Estimated by a model fitted to DFT

Pnma TiSi(110) on I-42d AgGaTe2(110) by ML-estimated r2SCAN+rVV10 (remark: this method failed a lab check: work of separation) -> work of separation 1.1 J/m²
cubic CoAl2O4 (100)/orthorhombic SrZrO3 (101) junction by ML-estimated r2SCAN+rVV10 -> work of separation 2.5 J/m²
Pm-3m Fe4N(111) on P-3m1 TiS2(0001) by ML-estimated r2SCAN+rVV10 (remark: this method failed a lab check: work of separation) -> work of separation 2.3 J/m²
trigonal Ag2F (10-10)/monoclinic CaGa4O7 (100) junction by ML-estimated r2SCAN+rVV10 (remark: this method failed a lab check: work of separation) -> work of separation 1.3 J/m²